SiO2/HfO2 (amorphous, oxide dipole layer with Ce/Yb = 50/50, Ce + Yb dose: 10.9×10¹⁴ atoms/cm²) was studied in ML-DFT-r2SCAN (remark: a learned potential made the glass; this method failed a lab check; the HfO2 is largely crystalline), where its ΔV_T equals -0.345 V.